Machine-learning estimates, not calculations

theta-Al2O3 (C2/m), Si_Al-Si_Al pair
functional: ML-HSE06
energy gain upon Si_Al(+1) + Si_Al(+1) → Si_Al–Si_Al(+2): -0.5 eV

4H-SiC (P63mc), B substituting for Si next to a Ni interstitial
functional: ML-predicted HSE06
remark: shallow levels aren't counted
transition level above valence band (0/-1): 1.89 eV